ML-r2SCAN with HSE06's shift gives amorphous GeYPOx (Ge:Y:P = 48:36:16) (remark: a learned potential made the glass; this method failed a lab check) a predicted Tauc optical gap of 5.27 eV.

ML-r2SCAN predicts that the (110) facet of ScNiSn3 intermetallic in I4mm has a H2O adsorption energy using the regularized-restored SCAN (r²SCAN) functional of -0.76 eV.